Estimated by a model fitted to DFT

When Fm-3m Ir (110) grown on C2/m TaSb₂ (10-1) is calculated with ML-predicted r2SCAN+rVV10, the work of separation is 3.4 J m⁻².
We ran ML-predicted r2SCAN+rVV10 on Fm-3m Au (111) grown on C2/m HgCdO₂ (100) (remark: this method failed a lab check: work of separation) and found that its work of separation is 1 J m⁻².
We ran ML-predicted r2SCAN+rVV10 on Pm-3m NbIr3(110) on P63/mmc Re(10-10) and found that its work of separation is 5.2 J m⁻².
When Pm-3m Sr₃SnO (110) grown on P2/c ScTaO₄ (010) is calculated with ML-predicted r2SCAN+rVV10 (remark: this method failed a lab check: work of separation), the work of separation is 0.9 J m⁻².
When Fm-3m Cu (100) grown on R3m ZrCl₂ (0001) is calculated with ML-predicted r2SCAN+rVV10 (remark: this method failed a lab check: work of separation), the work of separation is 0.4 J m⁻².
We ran ML-predicted r2SCAN+rVV10 on Pm-3m TmAu (100) grown on I4₁/amd TiO₂ (101) (remark: this method failed a lab check: work of separation) and found that its work of separation is 2.5 J m⁻².
We ran ML-predicted r2SCAN+rVV10 on Fm-3m YB12(100) on P63mc GaN(11-20) (remark: this method failed a lab check: work of separation) and found that its work of separation is 3.3 J m⁻².
When Fd-3m LaRh₂ (110) grown on R3c BiAlO₃ (11-20) is calculated with ML-predicted r2SCAN+rVV10 (remark: this method failed a lab check: work of separation), the work of separation is 2.9 J m⁻².
We ran ML-predicted r2SCAN+rVV10 on C2/m Gd₃BiO₃ (20-1) grown on C2/m In₂Ge₂O₇ (010) and found that its work of separation is 2 J m⁻².
We ran ML-predicted r2SCAN+rVV10 on Fm-3m CsH(110) on I-42d CuInTe2(103) and found that its work of separation is 0.7 J m⁻².
We ran ML-predicted r2SCAN+rVV10 on Cmcm TiSi₂ (021) grown on Fm-3m Rb₂S (110) (remark: this method failed a lab check: work of separation) and found that its work of separation is 0.8 J m⁻².
We ran ML-predicted r2SCAN+rVV10 on the MgTiO₃ (0001)–K (110) interface (remark: this method failed a lab check: a work of adhesion's change between two substrates) and found that its work of separation is 1 J m⁻².
When Fm-3m TaC(100) on Cmcm CsCuO(110) is calculated with ML-predicted r2SCAN+rVV10 (remark: this method failed a lab check: work of separation), the work of separation is 0.5 J m⁻².
We ran ML-predicted r2SCAN+rVV10 on Pnma SrRuO₃ (010) grown on Pm-3m ScPt₃ (100) and found that its work of separation is 4.1 J m⁻².
When P4₂/mnm MgSb₂O₆ (100) grown on Fm-3m BaSe (100) is calculated with ML-predicted r2SCAN+rVV10, the work of separation is 0.8 J m⁻².
When I4₁/amd CaCrO₄ (100) grown on R-3 BaSnF₆ (11-20) is calculated with ML-predicted r2SCAN+rVV10, the work of separation is 0.4 J m⁻².
We ran ML-predicted r2SCAN+rVV10 on P41212 SiO2(101) on R-3c AlF3(0001) and found that its work of separation is 2.6 J m⁻².
We ran ML-predicted r2SCAN+rVV10 on I222 Ag₂BaSnS₄ (100) grown on Pnma MoO₃ (100) and found that its work of separation is 0.3 J m⁻².
When I4/mmm Na₂HgO₂ (001) grown on P-42₁m BaSe₃ (001) is calculated with ML-predicted r2SCAN+rVV10, the work of separation is 0.2 J m⁻².
When Fd-3m SrPd₂ (111) grown on P6₃/mmc Zr (0001) is calculated with ML-predicted r2SCAN+rVV10, the work of separation is 2.5 J m⁻².
We ran ML-predicted r2SCAN+rVV10 on Pm-3m Ti₃AlN (110) grown on P6/mmm VB₂ (10-12) and found that its work of separation is 5.1 J m⁻².
We ran ML-predicted r2SCAN+rVV10 on P63/mmc Ti2InN(0001) on Fm-3m LaS(100) and found that its work of separation is 2 J m⁻².
When Fm-3m Pd (110) grown on Pnma CaZrO₃ (001) is calculated with ML-predicted r2SCAN+rVV10 (remark: this method failed a lab check: work of separation), the work of separation is 1.6 J m⁻².
When Fm-3m LuS (100) grown on Pnnm OsAs₂ (010) is calculated with ML-predicted r2SCAN+rVV10 (remark: this method failed a lab check: work of separation), the work of separation is 2 J m⁻².